Estimates from a network trained on simulations for possibly hypothetical materials (not simulated directly):

[ML-DFT-r2SCAN] tetragonal ordered In0.2Al0.8Sb(103) surface [I-4]: surface energy = 0.7 J/m²